Machine-learning estimates, not calculations

[surrogate HSE06 hybrid DFT] β-Ga2O3 (C2/m), N on O's site next to interstitial Cl (remark: shallow levels aren't counted): (-/0) thermodynamic transition level above the valence band edge = 3.78 eV
[estimated HSE06 hybrid DFT] monoclinic hafnium zirconate (Pc), In dopant on a Hf site paired with a Ta dopant on a Hf site, ordered alloy phase (remark: shallow levels aren't counted): (5-/4-) thermodynamic transition level above the valence band edge = 5.51 eV
[estimated HSE06 hybrid DFT] α-quartz SiO2 (P3221), S on O's site next to interstitial vanadium (V, which isn't a vacancy) (remark: shallow levels aren't counted): (+/2+) thermodynamic transition level above the valence band edge = 3.15 eV
[ML-estimated HSE06 hybrid DFT] A-lanthanum sesquioxide, C dopant on an O site paired with a Nb dopant on a La site (remark: shallow levels aren't counted): (0/+) thermodynamic transition level above the valence band edge = 3.12 eV
[ML-HSE06 hybrid DFT] cubic diamond (carbon), B-vacancy complex (remark: shallow levels aren't counted): (3-/2-) thermodynamic transition level above the valence band edge = 4.78 eV
[surrogate HSE06 hybrid DFT] α-aluminum(III) oxide, Be dopant on an Al site paired with an O-site vacancy (remark: shallow levels aren't counted): (+/2+) thermodynamic transition level above the valence band edge = 0.41 eV
[surrogate HSE06 hybrid DFT] m-zirconium(IV) oxide, F dopant on an O site paired with an interstitial Ni atom (remark: shallow levels aren't counted): (2+/3+) thermodynamic transition level above the valence band edge = 1.98 eV
[ML-HSE06 hybrid DFT] bixbyite diindium trioxide, Se dopant on an O site paired with an O interstitial (remark: shallow levels aren't counted): (2+/5+) thermodynamic transition level above the valence band edge = 0.74 eV
[surrogate HSE06 hybrid DFT] wurtzite aluminium nitride, As dopant on a N site paired with a Mn dopant on an Al site (remark: shallow levels aren't counted): (-/0) thermodynamic transition level above the valence band edge = 3.01 eV
[surrogate HSE06 hybrid DFT] cubic magnesium monoxide (Fm3̄m), As dopant on a Mg site paired with an O-site vacancy (remark: shallow levels aren't counted): (4+/5+) thermodynamic transition level above the valence band edge = 1.14 eV
[ML-predicted HSE06 hybrid DFT] zinc blende gallium monoarsenide, Al dopant on a Ga site paired with a Na dopant on a Ga site (remark: shallow levels aren't counted): (2-/-) thermodynamic transition level above the valence band edge = 0.35 eV
[ML-predicted HSE06 hybrid DFT] monoclinic indium gallium zinc oxide (P2/m), In-site vacancy paired with an interstitial K atom, ordered alloy phase (remark: shallow levels aren't counted): (2-/-) thermodynamic transition level above the valence band edge = 1.12 eV
[ML-HSE06 hybrid DFT] β-trisilicon tetranitride, Li dopant on a Si site paired with an interstitial O atom (remark: shallow levels aren't counted): (0/+) thermodynamic transition level above the valence band edge = 0.42 eV
[surrogate HSE06 hybrid DFT] 4H-SiC (P63mc), interstitial C next to interstitial Na (remark: shallow levels aren't counted): (2+/3+) thermodynamic transition level above the valence band edge = 0.32 eV
[surrogate HSE06 hybrid DFT] monoclinic hafnium(IV) oxide, Ta dopant on a Hf site paired with an interstitial Cu atom (remark: shallow levels aren't counted): (2-/-) thermodynamic transition level above the valence band edge = 5.43 eV
[estimated HSE06 hybrid DFT] wurtzite gallium mononitride (P6₃mc), K dopant on a Ga site paired with an interstitial Be atom (remark: shallow levels aren't counted): (0/+) thermodynamic transition level above the valence band edge = 0.65 eV
[ML-estimated HSE06 hybrid DFT] elemental silicon-I, Na at a substitutional site paired with an interstitial H atom (remark: shallow levels aren't counted): (2-/-) thermodynamic transition level above the valence band edge = 1.13 eV
[ML-predicted HSE06 hybrid DFT] tungstenite (tungsten(IV) sulfide) (P6₃/mmc), Se dopant on a S site paired with an interstitial H atom (remark: shallow levels aren't counted): (-/+) thermodynamic transition level above the valence band edge = 1.13 eV
[ML-estimated HSE06 hybrid DFT] zinc-blende GaSb (F-43m), Al on Ga's site next to a vacancy of Sb (remark: shallow levels aren't counted): (-/+) thermodynamic transition level above the valence band edge = 0.37 eV
[surrogate HSE06 hybrid DFT] zinc-blende ZnSe (F-43m), Ag on Zn's site next to Li on Zn's site (remark: shallow levels aren't counted): (2-/-) thermodynamic transition level above the valence band edge = 0.9 eV
[ML-HSE06 hybrid DFT] h-BN (P63/mmc), Si on B's site next to Y on B's site (remark: shallow levels aren't counted): (+/2+) thermodynamic transition level above the valence band edge = 0.21 eV
[estimated HSE06 hybrid DFT] 2H-tungsten(IV) selenide, Ga dopant on a W site paired with a Re dopant on a W site (remark: shallow levels aren't counted): (2-/-) thermodynamic transition level above the valence band edge = 0.72 eV